{"formula": "DyPdIn", "sg": "P4/nmm, #129", "xc": "ML-r²SCAN", "DOS(EF) [per eV per atom]": 0.687}
{"formula": "Sn5GaSb2", "sg": "Pbam", "xc": "ML-r2SCAN+rVV10", "DOS(EF) [per eV per atom]": 0.472}
{"formula": "La2Pt3AlGa4", "sg": "P-4m2, #115", "xc": "ML-r²SCAN", "DOS(EF) [per eV per atom]": 0.544}
{"formula": "Pd8Cu2Bi", "sg": "C2/m, #12", "xc": "ML-r²SCAN", "DOS(EF) [per eV per atom]": 0.525}
{"formula": "Pd6Zn5Pt", "sg": "Immm, #71", "xc": "ML-r²SCAN", "DOS(EF) [per eV per atom]": 0.261}
{"formula": "ErPt4Au", "sg": "F-43m, #216", "xc": "ML-r²SCAN", "DOS(EF) [per eV per atom]": 0.591}
{"formula": "Nb2Si7Ni15Mo7N10", "sg": "P2/m", "xc": "ML-r²SCAN", "DOS(EF) [per eV per atom]": 0.454}
{"formula": "InTi3Si4", "sg": "P2_1/m, #11", "xc": "ML-r²SCAN", "DOS(EF) [per eV per atom]": 0.380}
{"formula": "MgPtCuAl", "sg": "F-43m, #216", "xc": "ML-r²SCAN", "DOS(EF) [per eV per atom]": 0.282}
{"formula": "Sc6AsS5", "sg": "C2/m", "xc": "ML-r²SCAN", "DOS(EF) [per eV per atom]": 0.486}
{"formula": "Sc8CoCu5Ge6", "sg": "P6_3/mmc, #194", "xc": "ML-r²SCAN", "DOS(EF) [per eV per atom]": 0.381}
{"formula": "Ti2Nb3C", "sg": "I4/mmm, #139", "xc": "ML-r²SCAN", "DOS(EF) [per eV per atom]": 1.01}
{"formula": "SrSb3", "sg": "P-1, #2", "xc": "ML-r2SCAN+rVV10", "DOS(EF) [per eV per atom]": 0.0606}
{"formula": "Cu3Ni2Au13", "sg": "P4/nmm, #129", "xc": "ML-r²SCAN", "DOS(EF) [per eV per atom]": 0.382}
{"formula": "GeSb4Se7", "sg": "P-3m1, #164", "xc": "ML-r²SCAN", "DOS(EF) [per eV per atom]": 0.0104}
{"formula": "La3Ir3Ga", "sg": "Imm2, #44", "xc": "ML-r²SCAN", "DOS(EF) [per eV per atom]": 0.605}
{"formula": "Gd3Sn7", "sg": "Cmmm, #65", "xc": "ML-r²SCAN", "DOS(EF) [per eV per atom]": 0.372}
{"formula": "Ti2CoPt", "sg": "I4_1/amd, #141", "xc": "ML-r²SCAN", "DOS(EF) [per eV per atom]": 0.72}
{"formula": "Ti2Ta3Nb", "sg": "P2_1/m, #11", "xc": "ML-r²SCAN", "DOS(EF) [per eV per atom]": 1.34}
{"formula": "MgMnCu4Ga2", "sg": "I4_1/amd, #141", "xc": "ML-r²SCAN", "DOS(EF) [per eV per atom]": 0.261}
{"formula": "In5Al", "sg": "Cmmm, #65", "xc": "ML-r²SCAN", "DOS(EF) [per eV per atom]": 0.427}
{"formula": "BaPd2Si2", "sg": "P4/nmm", "xc": "ML-r²SCAN", "DOS(EF) [per eV per atom]": 0.540}
{"formula": "PrIrZn2Si", "sg": "P4/mmm, #123", "xc": "ML-r²SCAN", "DOS(EF) [per eV per atom]": 0.404}
{"formula": "SrCuBiSb", "sg": "P4/nmm, #129", "xc": "ML-r2SCAN+rVV10", "DOS(EF) [per eV per atom]": 0.458}
{"formula": "La2Au5Hf5", "sg": "Pmmm, #47", "xc": "ML-r²SCAN", "DOS(EF) [per eV per atom]": 0.73}
{"formula": "SmCo2Al2", "sg": "I4/mmm, #139", "xc": "ML-r²SCAN", "DOS(EF) [per eV per atom]": 0.527}
{"formula": "Mg6Ni5", "sg": "Immm", "xc": "ML-r²SCAN", "DOS(EF) [per eV per atom]": 0.457}
{"formula": "Hf2NiIr3Si4", "sg": "P-4m2, #115", "xc": "ML-r²SCAN", "DOS(EF) [per eV per atom]": 0.459}
{"formula": "Ti6V7", "sg": "R-3m", "xc": "ML-r²SCAN", "DOS(EF) [per eV per atom]": 1.49}
{"formula": "La6PdMg", "sg": "Amm2, #38", "xc": "ML-r²SCAN", "DOS(EF) [per eV per atom]": 1.07}
{"formula": "Y3SnGe3", "sg": "Imm2, #44", "xc": "ML-r²SCAN", "DOS(EF) [per eV per atom]": 0.422}
{"formula": "La3Si3NiSn64", "sg": "R-3m, #166", "xc": "ML-r²SCAN", "DOS(EF) [per eV per atom]": 0.200}